Estimated by a model fitted to DFT

compound, space group, system, functional, result
C, Fd-3m, Ge_C-F_i pair, estimated HSE06, binding energy (positive if they attract) (Fermi level at the valence band's top) 0.41 eV
zinc-blende SiC, -, complex of one Cl atom in place of a host C atom and one B atom in place of a host C atom at nearest-neighbour separation, ML-estimated HSE06, binding energy of the neutral pair 2.37 eV